## In0.8125Ga0.1875As/In0.5625Al0.4375As on In0.75Al0.25As(001)
ML-HSE06 + spin-orbit coupling results
remark: this method failed a lab check
conduction band discontinuity ΔE_c (positive if higher in In0.5625Al0.4375As): 0.55 eV

## InxGa1−xAs (x = 0.3125)/InxAl1−xP (x = 0.125) heterojunction, strained to AlP0.9375Sb0.0625 (001)
ML-HSE06 + spin-orbit coupling results
remark: this method failed a lab check
conduction band discontinuity ΔE_c (positive if higher in In0.125Al0.875P): -0.02 eV

## HgxMg1−xS (x = 0.6875)/AlSb heterojunction, strained to In0.875Al0.125As (001)
ML-HSE06 + spin-orbit coupling results
remark: this method failed a lab check
conduction band discontinuity ΔE_c (positive if higher in AlSb): 1.40 eV

## AlP/Al0.9375Ga0.0625As0.375P0.625 heterojunction, strained to Ge (110)
ML-HSE06 + spin-orbit coupling results
remark: this method failed a lab check
conduction band discontinuity ΔE_c (positive if higher in Al0.9375Ga0.0625As0.375P0.625): 0.15 eV

## In0.3125Al0.6875As0.9375P0.0625/In0.1875Al0.1875Ga0.625As heterojunction, strained to InP (110)
ML-HSE06 + spin-orbit coupling results
remark: this method failed a lab check
conduction band discontinuity ΔE_c (positive if higher in In0.1875Al0.1875Ga0.625As): -0.54 eV

## InAs1−xPx (x = 0.4375)/In0.5Al0.5As0.625Sb0.375 heterojunction, strained to InAs (110)
ML-HSE06 + spin-orbit coupling results
remark: this method failed a lab check
conduction band discontinuity ΔE_c (positive if higher in In0.5Al0.5As0.625Sb0.375): 0.63 eV

## Ge1−xSnx (x = 0.03125)/Al0.3125Ga0.6875As0.375Sb0.625 heterojunction, strained to GaAs (110)
ML-HSE06 + spin-orbit coupling results
remark: this method failed a lab check
conduction band discontinuity ΔE_c (positive if higher in Al0.3125Ga0.6875As0.375Sb0.625): 0.12 eV

## AlxGa1−xAs (x = 0.875)/Si0.34375Ge0.625Sn0.03125 heterojunction, strained to Si0.75Ge0.25 (001)
ML-HSE06 + spin-orbit coupling results
remark: this method failed a lab check
conduction band discontinuity ΔE_c (positive if higher in Si0.34375Ge0.625Sn0.03125): 0.04 eV

## Si1−xGex (x = 0.90625)/AlxIn1−xAs (x = 0.875) heterojunction, strained to InP (001)
ML-HSE06 + spin-orbit coupling results
remark: this method failed a lab check
conduction band discontinuity ΔE_c (positive if higher in Al0.875In0.125As): 0.43 eV

## AlxGa1−xAs (x = 0.375)/Si1−xGex (x = 0.625) heterojunction, strained to In0.25Al0.75As (001)
ML-HSE06 + spin-orbit coupling results
remark: this method failed a lab check
conduction band discontinuity ΔE_c (positive if higher in Si0.375Ge0.625): -0.41 eV

## Al0.5Ga0.5As/Zn0.4375Cd0.1875Mg0.375S on GaAs(001)
ML-HSE06 + spin-orbit coupling results
remark: this method failed a lab check
conduction band discontinuity ΔE_c (positive if higher in Zn0.4375Cd0.1875Mg0.375S): -0.36 eV

## InxGa1−xAs (x = 0.9375)/Zn0.375Cd0.625Se0.625Te0.375 heterojunction, strained to GaSb (110)
ML-HSE06 + spin-orbit coupling results
remark: this method failed a lab check
conduction band discontinuity ΔE_c (positive if higher in Zn0.375Cd0.625Se0.625Te0.375): 0.66 eV

## InxAl1−xP (x = 0.625)/ZnS0.25Se0.625Te0.125 heterojunction, strained to ZnSe (110)
ML-HSE06 + spin-orbit coupling results
remark: this method failed a lab check
conduction band discontinuity ΔE_c (positive if higher in ZnS0.25Se0.625Te0.125): -0.13 eV

## Si1−xGex (x = 0.375)/In0.5Al0.3125Ga0.1875P heterojunction, strained to GaAs (001)
ML-HSE06 + spin-orbit coupling results
remark: this method failed a lab check
conduction band discontinuity ΔE_c (positive if higher in In0.5Al0.3125Ga0.1875P): 0.50 eV

## Zn0.25Cd0.75Se/ZnTe on InP(001)
ML-HSE06 + spin-orbit coupling results
remark: this method failed a lab check
conduction band discontinuity ΔE_c (positive if higher in ZnTe): 1.40 eV

## ZnxCd1−xSe (x = 0.6875)/AlP heterojunction, strained to AlAs0.4375P0.5625 (001)
ML-HSE06 + spin-orbit coupling results
remark: this method failed a lab check
conduction band discontinuity ΔE_c (positive if higher in AlP): -0.01 eV